Crystal  Symmetry  Method  Remark  Predicted VBM–CBM gap [eV]
LaYInAuS6  P2/m  ML-HSE06  -  1.36
Ba2Ti2O5  Imma  ML-HSE06  -  0.03
TiCu2O4  I4/mmm, no. 139  ML-HSE06  -  1.88
Sn2La2BaS8  Cc, no. 9  ML-HSE06  -  3.06
BaAsSe2F  P-1, no. 2  ML-HSE06  -  2.11
CsTeO3H  Pnma, no. 62  ML-HSE06  -  4.95
AuMnCs2Se4  Amm2, no. 38  ML-HSE06  -  1.30
YLa7Cs8O20  P-1, no. 2  ML-HSE06  -  3.60
PuK2RbF6  P21/c, no. 14  ML-GW (G₀W₀@r²SCAN)  -  4.79
Tl2MgCs5I13  R-3c, no. 167  ML-HSE06  -  1.09
In4Si3O12  P63, no. 173  ML-HSE06  -  4.30
IrCaSc2O6  P21/c, no. 14  ML-HSE06  -  1.52
K2Cu2SnO4  C2/c  an ML model of an optimally tuned hybrid with spin-orbit coupling  -  3.62
ordered CaNi2As0.5Sb1.5  P-4m2, no. 115  ML-HSE06  -  0.00
Li6Na3Cs3PBr6Cl10  C2, no. 5  ML-HSE06  -  1.55
AlInAuCuTe4  I-4, no. 82  ML-HSE06  -  1.08
Ho2Pd2O7  R3m  ML-HSE06  4f levels left out  2.29
AlTaO4  I41/amd, no. 141  ML-HSE06  -  5.37
NpIrSe2O8  C2/c  ML-HSE06  -  2.50
Sr21La6O26  R3m  ML-HSE06  -  0.00
Ag3Sm2CsTe5  Cmcm, no. 63  ML-HSE06  4f levels left out  1.56
PdMg2O4  Cmce, no. 64  ML-G0W0 with spin-orbit coupling  -  2.89
SnCuO2  Pbca, no. 61  ML-HSE06  -  2.14
YSbCo2S4  P21, no. 4  ML-HSE06  -  1.04
Ni3V2O8  P-1, no. 2  ML-HSE06  -  3.65
Re2LuSr4O12  R-3m, no. 166  ML-HSE06  -  0.12
Nb2TaZr2O8  P-42m, no. 111  ML-HSE06  -  0.12
Zn2InNbN4  Pc  ML-HSE06  -  3.08
BaPH4  Pnma, no. 62  ML-G0W0 with spin-orbit coupling  -  3.62
Hg2Cd2MgSe5  I-4m2  ML-GW (G₀W₀@HSE06)  -  1.36
RuMg3Li4C6N8  P-31m, no. 162  ML-HSE06  -  3.76
CeCN2F  Cmcm, no. 63  ML-HSE06  -  3.68